Machine-learning estimates, not calculations

Crystal  Method  Remark  Result
P-3m1 Ta2C(0001) on I41/amd YSi2(103)  ML-predicted r²SCAN+rVV10  -  ideal work of separation (W$_{sep}$) 3.81 J m-2
film of rhombohedral GaF$_{3}$(01$\bar{1}$2) on cubic RbI(110)  ML-predicted r²SCAN+rVV10  -  ideal work of separation (W$_{sep}$) 0.45 J m-2
film of cubic CaF$_{2}$(111) on rhombohedral NaYS$_{2}$(10$\bar{1}$1)  ML-predicted r²SCAN+rVV10  -  ideal work of separation (W$_{sep}$) 0.72 J m-2
P213 RhSi(100) on I41/amd Mg2NF(001)  ML-predicted r²SCAN+rVV10  this method failed a lab check: work of separation  ideal work of separation (W$_{sep}$) 1.23 J m-2
F-43m GaN(110) on Cmc21 HfGeTe4(010)  ML-predicted r²SCAN+rVV10  -  ideal work of separation (W$_{sep}$) 0.28 J m-2
film of trigonal SiO$_{2}$(10$\bar{1}$1) on trigonal AlAsO$_{4}$(01$\bar{1}$2)  ML-predicted r²SCAN+rVV10  -  ideal work of separation (W$_{sep}$) 3.09 J m-2
film of tetragonal Mo$_{3}$B$_{2}$(100) on rhombohedral AlF$_{3}$(01$\bar{1}$2)  ML-predicted r²SCAN+rVV10  this method failed a lab check: work of separation  ideal work of separation (W$_{sep}$) 0.8 J m-2
Pm-3m YAg(100) on I41/amd CaCrO4(101)  ML-predicted r²SCAN+rVV10  this method failed a lab check: work of separation  ideal work of separation (W$_{sep}$) 3.73 J m-2
Fm-3m TiN(100) on Cmcm BaPd(010)  ML-predicted r²SCAN+rVV10  -  ideal work of separation (W$_{sep}$) 0.78 J m-2
W(110)–shcherbinaite-type V$_{2}$O$_{5}$(001) interface  ML-predicted r²SCAN+rVV10  this method failed a lab check: a work of adhesion's change between two substrates  separation work 2.24 J m-2
film of cubic Rh(111) on tetragonal TaAs(001)  ML-predicted r²SCAN+rVV10  -  ideal work of separation (W$_{sep}$) 5.89 J m-2
film of cubic Cu$_{3}$TaTe$_{4}$(110) on cubic BaSnO$_{3}$(110)  ML-predicted r²SCAN+rVV10  -  ideal work of separation (W$_{sep}$) 0.86 J m-2
film of tetragonal Ta$_{2}$Se(001) on rhombohedral InSe(0001)  ML-predicted r²SCAN+rVV10  this method failed a lab check: work of separation  ideal work of separation (W$_{sep}$) 0.36 J m-2
Pm-3m ZrRu(110) on Cmc21 Mg2PN3(100)  ML-predicted r²SCAN+rVV10  this method failed a lab check: work of separation  ideal work of separation (W$_{sep}$) 1.62 J m-2
film of rhombohedral NaLuS$_{2}$(10$\bar{1}$4) on cubic VFeSb(110)  ML-predicted r²SCAN+rVV10  -  ideal work of separation (W$_{sep}$) 0.87 J m-2
Nb(110)–rock salt-type TaC(001) interface  ML-predicted r²SCAN+rVV10  this method has passed no lab check, and failed one on pairs that react  separation work 3.7 J m-2
film of cubic GaP(111)A on rhombohedral Sb$_{2}$Te$_{3}$(0001)  ML-predicted r²SCAN+rVV10  -  ideal work of separation (W$_{sep}$) 0.44 J m-2
film of W(100) (Pm$\bar{3}$n) on cubic ScPd$_{3}$(100)  ML-predicted r²SCAN+rVV10  -  ideal work of separation (W$_{sep}$) 4.4 J m-2
film of tetragonal Ta$_{2}$B(001) on cubic KTaO$_{3}$(100)  ML-predicted r²SCAN+rVV10  this method failed a lab check: work of separation  ideal work of separation (W$_{sep}$) 1 J m-2
film of orthorhombic GdAlO$_{3}$(001) on cubic CsF(110)  ML-predicted r²SCAN+rVV10  -  ideal work of separation (W$_{sep}$) 0.61 J m-2
film of tetragonal MnPd(110) on TiSi$_{2}$(001) (Fddd)  ML-predicted r²SCAN+rVV10  -  ideal work of separation (W$_{sep}$) 3.31 J m-2
film of tetragonal Pa(101) on cubic Ti$_{3}$InN(111)  ML-predicted r²SCAN+rVV10  -  ideal work of separation (W$_{sep}$) 3.49 J m-2
film of rhombohedral Sb$_{2}$Te$_{3}$(0001) on orthorhombic Ag$_{5}$SbS$_{4}$(010)  ML-predicted r²SCAN+rVV10  -  ideal work of separation (W$_{sep}$) 0.27 J m-2
film of hexagonal GaN(11$\bar{2}$0) on tetragonal MgGeP$_{2}$(100)  ML-predicted r²SCAN+rVV10  -  ideal work of separation (W$_{sep}$) 1.27 J m-2
film of trigonal SiTe$_{2}$(0001) on hexagonal BaAgP(10$\bar{1}$0)  ML-predicted r²SCAN+rVV10  this method failed a lab check: work of separation  ideal work of separation (W$_{sep}$) 0.57 J m-2
V(110) on SrO-ended SrTiO3(001) (cubic perovskite structure)  ML-predicted r²SCAN+rVV10  this method failed a lab check: a work of adhesion's change between two substrates  separation work 1.44 J m-2
film of hexagonal Zr$_{5}$Si$_{3}$(0001) on hexagonal Ti(0001)  ML-predicted r²SCAN+rVV10  -  ideal work of separation (W$_{sep}$) 4.11 J m-2
film of hexagonal Si$_{3}$N$_{4}$(11$\bar{2}$0) on tetragonal MnO$_{2}$(100)  ML-predicted r²SCAN+rVV10  -  ideal work of separation (W$_{sep}$) 2.47 J m-2
P63/mmc Lu(10-10) on P212121 BaGeO3(001)  ML-predicted r²SCAN+rVV10  this method failed a lab check: work of separation  ideal work of separation (W$_{sep}$) 1.53 J m-2
film of tetragonal In(110) on hexagonal Pt$_{2}$Si$_{3}$(0001)  ML-predicted r²SCAN+rVV10  -  ideal work of separation (W$_{sep}$) 1.99 J m-2
film of cubic Ir(111) on cubic LaB$_{6}$(111)  ML-predicted r²SCAN+rVV10  -  ideal work of separation (W$_{sep}$) 3.18 J m-2
film of cubic LaTe(100) on cubic SrSe(100)  ML-predicted r²SCAN+rVV10  this method failed a lab check: work of separation  ideal work of separation (W$_{sep}$) 0.98 J m-2